Estimates from a network trained on simulations (not first-principles results)

Compound & Symmetry & System & Functional & VBM depth below vacuum [eV] \\
\hline
ScGd7Rb7FrTe16 (0001) surface & R-3m & from the bulk band edges & ML-r2SCAN+rVV10 & 1.72 \\
ordered Mg0.75Zn0.25In2S4 (113) surface & P-4m2 & from the bulk band edges & ML-r2SCAN+rVV10 & 6.75 \\
C16H12O3 & P21 & (112) surface, from the bulk band edges & ML-r2SCAN+U & 5.67 \\
beta-magnesium antimonide (111) surface & - & from the bulk band edges & ML-r2SCAN & 4.48 \\
GdY2SbO7 & C2/m & (001) surface, from the bulk band edges & ML-r2SCAN+rVV10 & 5.34 \\
lanthanum dioxymonocyanamide (01-11) surface & P-3m1 & from the bulk band edges & ML-HSE06 & 6.01 \\
Sc2GaN3 & Imm2 & (132) surface, from the bulk band edges & ML-HSE06 & 4.53 \\
ScLiSe2 (10-12) surface & P-3m1 & from the bulk band edges & ML-HSE06 & 5.57 \\